1. K2ZnSeBr2 [Cmc2_1]: ML-r²SCAN+rVV10 volume 30.7 Å³ per atom
2. CsLaSn4S10 [P-1]: ML-r²SCAN+rVV10 volume 27.2 Å³ per atom
3. Hf8Sc4Fe3Pd3 [P4_122]: ML-r2SCAN meta-GGA volume 19.0 Å³ per atom
4. Au5BO4 [P-1]: ML-r²SCAN+rVV10 volume 14.4 Å³ per atom